Surrogate-model predictions

## Pm-3m YZn(110) on I4/mcm Hf2Si(211)
ML-predicted r²SCAN+rVV10 results
work of separation: 2.82 J/m^2

## P6/mmm YSi2(11-20) on Cmcm YGe3(001)
ML-predicted r²SCAN+rVV10 results
work of separation: 1.7 J/m^2

## rhombohedral Cs2O(0001) covered by TiSi2(010) [Fddd]
ML-predicted r²SCAN+rVV10 results
remark: this method failed a lab check: work of separation
work of separation: 0.58 J/m^2

## P63/mmc Re(0001) on I4/mcm V5Si3(110)
ML-predicted r²SCAN+rVV10 results
work of separation: 5.43 J/m^2

## hexagonal Zr3Al3C5(0001) covered by rhombohedral Pt3Te4(0001)
ML-predicted r²SCAN+rVV10 results
work of separation: 1.47 J/m^2

## cubic LaTe(100) covered by cubic YMg(111)
ML-predicted r²SCAN+rVV10 results
work of separation: 1.2 J/m^2

## P4/nmm HfSiS(001) on 4H SiC(11-20)
ML-predicted r²SCAN+rVV10 results
remark: this method failed a lab check: work of separation
work of separation: 0.32 J/m^2

## chalcopyrite-type CuPN2(100) covered by cubic Pd13Te3(111)
ML-predicted r²SCAN+rVV10 results
remark: this method failed a lab check: work of separation
work of separation: 2.82 J/m^2

## hexagonal K3As(0001) covered by trigonal Ti2O(01-11)
ML-predicted r²SCAN+rVV10 results
remark: this method failed a lab check: work of separation
work of separation: 0.78 J/m^2

## I-42d MgGeP2(110) on I-42d CuGaS2(101)
ML-predicted r²SCAN+rVV10 results
work of separation: 0.79 J/m^2

## rhombohedral PdCoO2(01-12) covered by tetragonal Mo2B(101)
ML-predicted r²SCAN+rVV10 results
work of separation: 3.22 J/m^2

## orthorhombic GeSe(100) covered by orthorhombic ScGe2(010)
ML-predicted r²SCAN+rVV10 results
remark: this method failed a lab check: work of separation
work of separation: 1.47 J/m^2

## tetragonal Nb3B2(111) covered by orthorhombic Y4C5(110)
ML-predicted r²SCAN+rVV10 results
work of separation: 3.33 J/m^2

## cubic MgPd(110) covered by A15 Nb3Te(100)
ML-predicted r²SCAN+rVV10 results
work of separation: 2.37 J/m^2

## cubic ZnAl2O4(100) covered by stannite-type Ag2ZnSnS4(001)
ML-predicted r²SCAN+rVV10 results
work of separation: 0.95 J/m^2

## B2 TlCl(110) covered by A15 W(100)
ML-predicted r²SCAN+rVV10 results
remark: this method failed a lab check: work of separation
work of separation: 1.32 J/m^2